Machine-learned estimates follow: all values approximate what the named method would give, and none is a calculation or measurement. Some random noise has been added.

For a system consisting of Cr(110) deposited over B at a coverage of 0.40 ML on rock salt-type NbN(001) (remark: not checked against measurements), the ML-estimated r2SCAN film-substrate work of separation (including relaxation, with the impurity remaining on the surface where it is more stable) is 3.45 J/m².
Density functional theory with ML-estimated r2SCAN+rVV10 puts the work of adhesion (energy per area to part the interface into relaxed surfaces, leaving the impurity where the energy is lower) for the NiAl(110)/ζ-Fe2N-type Mo2C(111) stack with Zr at 6.1 atoms per nm² between the layers (remark: this method has passed no lab check, and failed one on pairs that react) at 3.3 J/m².
For the Ag(001)/Ti2N(101) (anti-rutile structure) interface after the addition of 1.1e15 Zr atoms per square centimetre (remark: not checked against measurements), the relaxed work of separation expected from ML-estimated r2SCAN is 2.6 J/m².
[ML-estimated r2SCAN+rVV10] The relaxed film-substrate work of separation for the Au(111)-on-monoclinic tungsten trioxide-type WO3(001) interface carrying 12.0 atoms of B per square nanometre (remark: this method failed a lab check: a work of adhesion's change between two substrates) is 0.88 J/m2.
The relaxed separation energy per unit area for a film of Li(110) on Nb-ended NbB2(0001) (aluminium diboride structure) with O at 0.20 monolayer coverage at the interface (remark: not checked against measurements), according to ML-estimated r2SCAN, is 1.9 J/m².
Within the ML-estimated r2SCAN approximation, the relaxed work of separation (impurity left on the energetically preferred surface) for In(101) bonded to ZrC(110) (rock salt structure) with 0.45 ML of N in between (remark: not checked against measurements) takes the value 1.1 J/m².
Turning to rock salt-type VN(001) covered first with F impurities at 5.2e14 cm⁻² and then with In(101) (remark: this method has passed no lab check, and failed one on pairs that react), the ML-estimated r2SCAN+rVV10 relaxed film-substrate work of separation amounts to about 1.1 J/m2.
Within the ML-estimated r2SCAN+rVV10 approximation, the work of adhesion (energy per area to part the interface into relaxed surfaces, leaving the impurity where the energy is lower) for an interface holding 6.3 atoms/nm² of F between In(101) and ZrC(001) (rock salt structure) (remark: this method has passed no lab check, and failed one on pairs that react) takes the value about 1.5 J/m².
In the case of the Au(111)-on-Mo-ended Mo3Si(001) (A15 structure) interface carrying N impurities at 4.9e14 cm⁻² (remark: not checked against measurements), the work of separation from ML-estimated r2SCAN is 1.6 J/m2.
Note that the ML-estimated r2SCAN impurity-modified work of separation for the NiAl(110)/VC(001) (rock salt structure) boundary decorated with Cl at a coverage of 3/4 ML (remark: not checked against measurements) is 0.18 J/m².
The ML-estimated r2SCAN+rVV10 prediction for the relaxed film-substrate work of separation of Ta(110) on FeB-type TiB(101) with 5.8 atoms/nm² of S trapped beneath the film (remark: this method has passed no lab check, and failed one on pairs that react) is 1.9 J/m².
Density functional theory with ML-estimated r2SCAN puts the interfacial work of separation (both surfaces relaxed, impurity retained by the one that binds it more strongly) for Mo(110) on rhombohedral perovskite-type LaAlO3(10-14) with H at a dose of 6.2e14 cm^-2 between them (remark: not checked against measurements) at 1.0 J/m2.
The separation energy per unit area (after relaxation, impurity kept on the side that minimizes the energy) for spinel-type MgGa2O4(001) covered first with 12.3 atoms/nm² of Cl and then with Ni(111) (remark: this method failed a lab check: a work of adhesion's change between two substrates), according to ML-estimated r2SCAN+rVV10, is 0.4 J/m².
The value we adopt for the ML-estimated r2SCAN+rVV10 work of separation (relaxed, with the impurity staying on whichever surface gives the lower energy) of MgF2(101) (rutile structure) covered first with S at 3.9 atoms per nm² and then with Nb(110) (remark: this method failed a lab check: a work of adhesion's change between two substrates) is 0.4 J/m2.
Using ML-estimated r2SCAN+rVV10, we find that the separation energy per unit area (after relaxation, impurity kept on the side that minimizes the energy) for an interface holding 3.7e14 Mg atoms per square centimetre between Pd(111) and A-type sesquioxide-type La2O3(0001) (remark: this method failed a lab check: a work of adhesion's change between two substrates) is about 1.5 J/m2.
Note on Cr(110) in contact with YOF(0001) (rhombohedral oxyfluoride structure) across an interface containing F at an areal density of 13.1 nm^-2 (remark: not checked against measurements): relaxed work of separation (cost per unit area of detaching the film, with the impurity on the more favourable face) with ML-estimated r2SCAN is 0.25 J/m².
The ML-estimated r2SCAN value of the relaxed adhesion energy (work per area to split the interface, minimized over which surface keeps the impurity) for Au(111) on α-MoB-type WB(112) with an amount of F equivalent to 0.31 ML where the two meet (remark: not checked against measurements) is 0.8 J/m2.
